Within ML-r2SCAN+rVV10, monolayer InSe on CoSi2(111) is found to have a unrelaxed work of separation of 0.3 J/m².

a Ta<sub>3</sub>Ni electrode on a-HfSiO<sub>4</sub> was studied in ML-r2SCAN (remark: a learned potential made the glass; this method failed a lab check), where its effective work function equals 4.2 eV.

a-La<sub>0.73</sub>Nb<sub>0.27</sub>O<sub>x</sub> was studied in ML-r2SCAN with HSE06's shift (remark: a learned potential made the glass; this method failed a lab check), where its predicted Tauc gap equals 4.7 eV.

tetragonal Ni<sub>4</sub>PdPt<sub>3</sub> (space group P4mm, no. 99) was studied in ML-r2SCAN, where its plasma frequency equals 6.1 eV.

Within ML-r2SCAN with HSE06 band edges, Ti on Al's site in SrAl2O4 (space group P63) (remark: further charges may be stable) is found to have a transition level above valence band (+1/0) of 4.9 eV.

Within ML-HSE06, Ca<sub>K</sub> in cubic CsK<sub>2</sub>Sb (remark: further charges may be stable) is found to have a transition level above valence band (+1/0) of 1.8 eV.

a La<sub>3</sub>Si electrode on a-Al<sub>2</sub>O<sub>3</sub> was studied in ML-r2SCAN (remark: a learned potential made the glass), where its unrelaxed work of separation equals 3.0 J/m².

A neutral Cs vacancy in Cs2PbS3 (space group P-1) (Cs-rich) was studied in ML-r2SCAN+rVV10, where its defect formation energy equals 4.0 eV.

PbHf0.75Sn0.25O3/PbTiO3 on SrHf0.25Ti0.75O3(001) was studied in an ML model of a dielectric-dependent hybrid with spin–orbit coupling (remark: this method failed a lab check), where its hole barrier from the first layer into the second equals -0.3 eV.

a-Ag–As–Sb (41 at.% Ag, 41 at.% As and 18 at.% Sb) was studied in ML-r2SCAN with HSE06's shift (remark: a learned potential made the glass; this method failed a lab check), where its predicted Tauc gap equals 0.5 eV.

Within ML-r2SCAN+rVV10, quasi-harmonic to first order, YZrAs (space group Cm) is found to have a mean linear thermal expansion at 300 K by r2SCAN of 9 10⁻⁶/K.

Within ML-r2SCAN+rVV10, bilayer Nb2SiTe4 (remark: this method failed a lab check) is found to have a work of separation of 0.33 J/m².

Within ML-HSE06, tetragonal Ga<sub>2</sub>SiTe (1 0 2) (space group I-42d, no. 122) (from the bulk band edges) is found to have an ionization potential of 5.1 eV.

Within ML-DD-r2SCANH with spin-orbit coupling, tetragonal La<sub>10</sub>S<sub>19</sub> (space group P4<sub>2</sub>/n, no. 86) is found to have a predicted band gap of 1.6 eV.

Within ML-r2SCAN+D3, a-Ge–Si–Te–S (14 at.% Ge, 8 at.% Si, 25 at.% Te and 53 at.% S) (remark: a learned potential made the glass) is found to have a predicted gap without tail states of 1.6 eV.

Within ML-r2SCAN+rVV10 with HSE06 band edges, trigonal CaMg<sub>2</sub>As<sub>2</sub>(0001) contacted by δ-NbN(100), fit 3 (remark: this method failed a lab check) is found to have an electron barrier of 0.7 eV.

Within ML-HSE06, hexagonal CuAl<sub>4</sub>O<sub>8</sub>H<sub>3</sub> (space group P-6m2, no. 187) is found to have a predicted band gap of 4.2 eV.

Within ML-r2SCAN, a crystalline TiZrN<sub>2</sub> electrode on a-SiO<sub>2</sub> (remark: a learned potential made the glass; this method failed a lab check) is found to have an effective work function of 3.3 eV.

hexagonal Ca<sub>3</sub>(BO<sub>3</sub>)As (0001) (space group P6<sub>3</sub>/mmc, no. 194) (from the bulk band edges) was studied in ML-r2SCAN, where its ionization potential equals 5.7 eV.

In0.625Al0.375As0.6875P0.3125/InAs0.25P0.75 on InAs(001) was studied in ML-HSE06 with spin–orbit coupling (remark: this method failed a lab check), where its hole barrier from the first layer into the second equals 0.1 eV.

Within ML-r2SCAN with HSE06 band edges, Al<sub>Ti</sub> in orthorhombic Ti<sub>3</sub>O<sub>3</sub>N<sub>2</sub> (space group Cmcm, no. 63) (remark: further charges may be stable) is found to have a transition level above valence band (0/-1) of 0.3 eV.

Within ML-r2SCAN, orthorhombic IrP<sub>2</sub> (1 0 0) (space group Pmmn, no. 59) is found to have a surface energy of 1.5 J/m².

Within ML-r2SCAN+rVV10, the dilute limit of Y doping in rhombohedral Bi (space group R-3m, no. 166) is found to have a heat of solution from its element of -0.8 eV.

Within ML-r2SCAN+rVV10, the (10-10) surface of InSb (space group P63mc) (from the bulk band edges) is found to have an ionization potential of 4.6 eV.